β-AlInₓGa₁₋ₓO₃ (x = 0.25)/β-Ga₂O₃ heterojunction, strained to β-AlGaO₃ (2̄01) by an ML model of a dielectric-dependent hybrid + SOC (remark: this method failed a lab check) => valence band offset of β-AlIn₀.₂₅Ga₀.₇₅O₃ with respect to β-Ga₂O₃ 0.0 eV
KNbO₃/LaₓBi₁₋ₓInO₃ (x = 0.5) heterojunction, strained to PrScO₃ (001) by an ML model of a dielectric-dependent hybrid + SOC (remark: this method failed a lab check) => valence band offset of KNbO₃ with respect to La₀.₅Bi₀.₅InO₃ -0.5 eV
β-Al₀.₂₅In₀.₂₅Ga₁.₅O₃/β-(AlₓGa₁₋ₓ)₂O₃ (x = 0.625) heterojunction, strained to β-Al₀.₅Ga₁.₅O₃ (001) by an ML model of a dielectric-dependent hybrid + SOC (remark: this method failed a lab check) => valence band offset of β-Al₀.₂₅In₀.₂₅Ga₁.₅O₃ with respect to β-Al₁.₂₅Ga₀.₇₅O₃ 0.2 eV
β-AlₓIn₁₋ₓGaO₃ (x = 0.5)/β-(AlₓGa₁₋ₓ)₂O₃ (x = 0.25) heterojunction, strained to β-Ga₂O₃ (2̄01) by an ML model of a dielectric-dependent hybrid + SOC (remark: this method failed a lab check) => valence band offset of β-Al₀.₅In₀.₅GaO₃ with respect to β-Al₀.₅Ga₁.₅O₃ 0.4 eV
NaTaₓNb₁₋ₓO₃ (x = 0.75)/CaZrO₃ heterojunction, strained to NaTa₀.₇₅Nb₀.₂₅O₃ (001) by an ML model of a dielectric-dependent hybrid + SOC (remark: this method failed a lab check) => valence band offset of NaTa₀.₇₅Nb₀.₂₅O₃ with respect to CaZrO₃ 0.1 eV
KNbₓSb₁₋ₓO₃ (x = 0.5)/CaSnO₃ heterojunction, strained to LSAT (001) by an ML model of a dielectric-dependent hybrid + SOC (remark: this method failed a lab check) => valence band offset of KNb₀.₅Sb₀.₅O₃ with respect to CaSnO₃ 0.2 eV
NaNbₓSb₁₋ₓO₃ (x = 0.75)/SrHfₓSn₁₋ₓO₃ (x = 0.25) heterojunction, strained to Ba₀.₅Pb₀.₅Sn₀.₅Ti₀.₅O₃ (001) by an ML model of a dielectric-dependent hybrid + SOC (remark: this method failed a lab check) => valence band offset of NaNb₀.₇₅Sb₀.₂₅O₃ with respect to SrHf₀.₂₅Sn₀.₇₅O₃ 0.6 eV
BaₓPb₁₋ₓHfO₃ (x = 0.5)/PbTiO₃ heterojunction, strained to LaScO₃ (001) by an ML model of a dielectric-dependent hybrid + SOC (remark: this method failed a lab check) => valence band offset of Ba₀.₅Pb₀.₅HfO₃ with respect to PbTiO₃ -0.5 eV
NaSbO₃/SrₓCa₁₋ₓTiO₃ (x = 0.5) heterojunction, strained to LaAl₀.₅In₀.₅O₃ (001) by an ML model of a dielectric-dependent hybrid + SOC (remark: this method failed a lab check) => valence band offset of NaSbO₃ with respect to Sr₀.₅Ca₀.₅TiO₃ -0.9 eV
PbTiO₃/SrHfₓSn₁₋ₓO₃ (x = 0.25) heterojunction, strained to Sr₀.₅Ca₀.₅Zr₀.₅Ti₀.₅O₃ (001) by an ML model of a dielectric-dependent hybrid + SOC (remark: this method failed a lab check) => valence band offset of PbTiO₃ with respect to SrHf₀.₂₅Sn₀.₇₅O₃ 1.8 eV
PbZrₓTi₁₋ₓO₃ (x = 0.5)/LaₓY₁₋ₓInO₃ (x = 0.5) heterojunction, strained to SrTiO₃ (001) by an ML model of a dielectric-dependent hybrid + SOC (remark: this method failed a lab check) => valence band offset of PbZr₀.₅Ti₀.₅O₃ with respect to La₀.₅Y₀.₅InO₃ 0.9 eV
KₓNa₁₋ₓTaO₃ (x = 0.5)/K₀.₅Ag₀.₅Nb₀.₇₅Sb₀.₂₅O₃ heterojunction, strained to NdScO₃ (001) by an ML model of a dielectric-dependent hybrid + SOC (remark: this method failed a lab check) => valence band offset of K₀.₅Na₀.₅TaO₃ with respect to K₀.₅Ag₀.₅Nb₀.₇₅Sb₀.₂₅O₃ -0.2 eV